Machine-learning estimates, not calculations

Crystal  Symmetry  Case  Functional  Remark  Result
monoclinic HfO2  P21/c  C on Hf's site next to Ta on Hf's site  ML-predicted HSE06  shallow levels aren't counted  (+1/−1) charge transition level above the VBM 4.01 eV
beta-Ga2O3  C2/m  Fe on Ga's site next to P on Ga's site  ML-estimated HSE06  shallow levels aren't counted  (+2/+1) charge transition level above the VBM 2.85 eV
beta-Si3N4  P63/m  Al on Si's site next to In on Si's site  estimated HSE06  shallow levels aren't counted  (−1/−2) charge transition level above the VBM 1.53 eV
monoclinic zirconium oxide  -  ($\mathrm{Hf_{Zr}}$ + $\mathrm{I_{O}}$) complex  estimated HSE06  shallow levels aren't counted  (+1/−1) charge transition level above the VBM 4.69 eV
silicon-I  -  ($\mathrm{Pd_{Si}}$ + $\mathrm{Te_{Si}}$) complex  estimated HSE06  shallow levels aren't counted  (+2/+1) charge transition level above the VBM 0.25 eV
zircon (ZrSiO$_4$)  -  ($\mathrm{Ga_{Zr}}$ + $\mathrm{K_{Si}}$) complex  ML-predicted HSE06  shallow levels aren't counted  (−2/−3) charge transition level above the VBM 3.02 eV
C (carbon)  Fd$\bar{3}$m  ($\mathrm{Ge_{C}}$ + $\mathrm{Ni_{i}}$) complex  ML-predicted HSE06  shallow levels aren't counted  acceptor ionization energy (0/−1) 4.25 eV
CaF2  Fm-3m  Hf on Ca's site next to Te on F's site  ML-HSE06  shallow levels aren't counted  (+4/+3) charge transition level above the VBM 1.79 eV
A-type lanthanum(III) oxide  -  ($\mathrm{Nb_{La}}$ + $\mathrm{N_{i}}$) complex  ML-estimated HSE06  shallow levels aren't counted  (+1/0) charge transition level above the VBM 3.8 eV
2H-WS2  P63/mmc  interstitial C next to interstitial Cr  ML-HSE06  shallow levels aren't counted  (+2/+1) charge transition level above the VBM 0.11 eV
zincblende SiGe  -  ($\mathrm{Sr_{Si}}$ + $\mathrm{H_{i}}$) complex, ordered alloy  ML-HSE06  shallow levels aren't counted  (+1/0) charge transition level above the VBM 0.28 eV
2H-tungsten diselenide  P6$_3$/mmc  ($\mathrm{Li_{W}}$ + $\mathrm{Si_{W}}$) complex  ML-estimated HSE06  shallow levels aren't counted  acceptor ionization energy (0/−1) 0.35 eV
hexagonal boron nitride  -  defect pair of a nickel interstitial and a vanadium interstitial  surrogate HSE06  shallow levels aren't counted  (+3/+2) charge transition level above the VBM 0.87 eV
α-aluminium oxide  -  ($\mathrm{N_{O}}$ + $\mathrm{Sc_{Al}}$) complex  surrogate HSE06  shallow levels aren't counted  (+4/+3) charge transition level above the VBM 0.38 eV
wurtzite aluminum nitride  P6$_3$mc  ($\mathrm{Mn_{Al}}$ + $\mathrm{Zr_{Al}}$) complex  ML-estimated HSE06  shallow levels aren't counted  (+1/0) charge transition level above the VBM 1.75 eV
bixbyite indium sesquioxide  -  ($\mathrm{Li_{In}}$ + $\mathrm{N_{O}}$) complex  ML-HSE06  shallow levels aren't counted  (+1/0) charge transition level above the VBM 2.4 eV
cubic gallium(III) arsenide  -  ($\mathrm{N_{As}}$ + $\mathrm{Fe_{i}}$) complex  ML-HSE06  shallow levels aren't counted  (+1/0) charge transition level above the VBM 0.72 eV
rhombohedral lanthanum aluminum oxide  R$\bar{3}$c  ($\mathrm{In_{Al}}$ + $\mathrm{Li_{i}}$) complex  surrogate HSE06  shallow levels aren't counted  (+2/+1) charge transition level above the VBM 0.12 eV
3C-silicon carbide  -  ($\mathrm{Va_{C}}$ + $\mathrm{Li_{i}}$) complex  surrogate HSE06  shallow levels aren't counted  (+1/0) charge transition level above the VBM 1.93 eV
diamond-cubic Ge  Fd-3m  In on Ge's site next to Pd on Ge's site  ML-estimated HSE06  shallow levels aren't counted  (−1/−2) charge transition level above the VBM 0.75 eV
α-quartz silicon dioxide  P3$_2$21  ($\mathrm{Lu_{Si}}$ + $\mathrm{P_{Si}}$) complex  estimated HSE06  shallow levels aren't counted  (+1/0) charge transition level above the VBM 1.04 eV
tetragonal SrTiO3  I4/mcm  interstitial Fe next to interstitial Na  estimated HSE06  shallow levels aren't counted  (+2/+1) charge transition level above the VBM 3.2 eV
HfSiO4  I41/amd  Ge on Hf's site next to Ge on Si's site  ML-HSE06  shallow levels aren't counted  (+1/0) charge transition level above the VBM 0.36 eV
sinoite (disilicon dinitride oxide)  -  ($\mathrm{Li_{Si}}$ + $\mathrm{Y_{Si}}$) complex  estimated HSE06  shallow levels aren't counted  (+2/+1) charge transition level above the VBM 0.05 eV
InGaZnO4  P2/m  Si on Ga's site next to Ta on Zn's site, an ordered alloy  estimated HSE06  shallow levels aren't counted  (+4/+3) charge transition level above the VBM 2.19 eV
HfZrO$_4$ (HZO)  Pc  ($\mathrm{Be_{Hf}}$ + $\mathrm{W_{Hf}}$) complex, ordered alloy  ML-HSE06  shallow levels aren't counted  (+2/+1) charge transition level above the VBM 0.94 eV
C-type yttrium(III) oxide  -  ($\mathrm{Cl_{O}}$ + $\mathrm{Mg_{Y}}$) complex  ML-estimated HSE06  shallow levels aren't counted  acceptor ionization energy (0/−1) 5.4 eV
zinc-blende GaP  F-43m  Nb on Ga's site next to a vacancy of Ga  ML-estimated HSE06  shallow levels aren't counted  (−1/−2) charge transition level above the VBM 1.43 eV
cubic zinc(II) sulfide  -  ($\mathrm{F_{S}}$ + $\mathrm{La_{Zn}}$) complex  ML-estimated HSE06  shallow levels aren't counted  (+2/0) charge transition level above the VBM 2.06 eV
wurtzite GaN  P63mc  Mg on Ga's site next to a vacancy of Ga  surrogate HSE06  shallow levels aren't counted  acceptor ionization energy (0/−1) 1.25 eV
sphalerite zinc telluride  -  ($\mathrm{Al_{Zn}}$ + $\mathrm{Ta_{Zn}}$) complex  ML-predicted HSE06  shallow levels aren't counted  (+2/+1) charge transition level above the VBM 1.4 eV
tetragonal stannous oxide  -  ($\mathrm{Sb_{Sn}}$ + $\mathrm{O_{i}}$) complex  ML-estimated HSE06  shallow levels aren't counted  (+1/−1) charge transition level above the VBM 0.27 eV